{"compound": "Cu2InTiLa4Se10", "space_group": "P6_322", "method": "ML-r2SCAN+rVV10", "remark": "without LO-TO splitting", "highest phonon wavenumber at q = 0 (without LO–TO splitting) [cm⁻¹]": 267}
{"compound": "Be3ZnO4", "space_group": "C2", "method": "ML-r2SCAN", "remark": "without LO-TO splitting", "highest phonon wavenumber at q = 0 (without LO–TO splitting) [cm⁻¹]": 841}
{"compound": "zinc orthostannate(10-14) surface", "space_group": "R-3", "method": "an ML model of the study of adsorption in HSE06+D4 (starting from r2SCAN's structures)", "F adsorption energy (HSE06+D4) [eV]": 1.06}
{"compound": "Sn2Ir2Sr", "space_group": "P4/nmm", "method": "ML-r2SCAN", "ρ(300 K) [μΩ cm]": 47}
{"compound": "Co3Fe3Ca8(103) surface", "space_group": "Immm", "method": "ML-r2SCAN", "work function Φ [eV]": 2.74}
{"compound": "FeRb2F5(114) surface", "space_group": "I4/mmm", "method": "ML-r2SCAN+rVV10", "ionization potential (IP) [eV]": 5.94}
{"compound": "W4TiC5", "space_group": "P-6m2", "method": "ML-r2SCAN", "ρ(300 K) [μΩ cm]": 17.2}
{"compound": "NaGa3SnP4", "space_group": "P3m1", "method": "ML-r2SCAN+rVV10", "rigidity modulus [GPa]": 36.7}
{"compound": "LuLiO2(001) surface", "space_group": "I4_1/amd", "method": "ML-r2SCAN", "γ_surf [J m⁻²]": 0.95}
{"compound": "SnCo8Sc3", "space_group": "R3m", "method": "ML-r2SCAN", "free-carrier plasma frequency [eV]": 2.70}
{"compound": "Os (0001) on a RuB2 (210) substrate", "method": "ML-r2SCAN+rVV10", "remark": "this method failed a lab check", "work of interfacial separation per unit area [J m⁻²]": 4.20}
{"compound": "pyrochlore thulium titanate", "system": "Mn-for-Ti substitution (Mn_Ti)", "method": "ML-HSE06", "remark": "further charges may be stable; 4f levels left out", "acceptor ionization energy (0/-) [eV]": 2.67}